Machine-learning estimates, not calculations

| Compound | Space group | System | Method | Result |
|---|---|---|---|---|
| 4H-SiC | - | B$_{\mathrm{Si}}$–Li$_{\mathrm{i}}$ complex | ML-HSE | binding energy E$_b$ (B$_{\mathrm{Si}}^{-1}$ + Li$_{\mathrm{i}}^{+1}$ -> (B$_{\mathrm{Si}}$-Li$_{\mathrm{i}}$)$^{0}$, isolated defects minus complex) 1.28 eV |
| monoclinic HfO2 | P21/c | Sc on Hf's site next to interstitial Fe | surrogate HSE | binding energy E$_b$ (Sc$_{\mathrm{Hf}}^{-1}$ + Fe$_{\mathrm{i}}^{+4}$ -> (Sc$_{\mathrm{Hf}}$-Fe$_{\mathrm{i}}$)$^{+3}$, isolated defects minus complex) 1.48 eV |